| crystal | symmetry | system | theory | remark | result |
|---|---|---|---|---|---|
| Zr3AgN | Pm-3m | - | ML-r2SCAN | - | B0 156 GPa |
| amorphous aluminum silicon hafnium oxide (Al0.67Si0.22Hf0.11O1.665) | - | - | ML-r2SCAN+rVV10 | a learned potential made the glass | Young's modulus 132 GPa |
| intermetallic Ta24FeCoSn3 | C2/m | - | ML-r2SCAN | - | E_form 0.0 eV per atom |
| intermetallic La2ZnIn (1 1 1) | Fm-3m | - | ML-r2SCAN | - | work function 3.1 eV |
| Rb2Ca2Be3F12 (rubidium calcium beryllium fluoride) | P213 | - | ML-HSE06 | - | optical dielectric constant 1.9 |
| BaPdWO6 (barium palladium tungsten oxide) | P312 | T = 300 K | ML-r2SCAN | - | isotope-pure lattice thermal conductivity (LTC) 4 W/(m·K) |
| Pu4BiAs3O20 | C2/c | - | ML-r2SCAN | - | hole effective mass mh* 10 m_e |
| amorphous zirconium silicon bismuth sodium oxide (Zr0.43Si0.26Bi0.23Na0.08O1.765) | - | - | ML-r2SCAN with HSE06's shift | a learned potential made the glass; this method failed a lab check | predicted Tauc band gap 4.3 eV |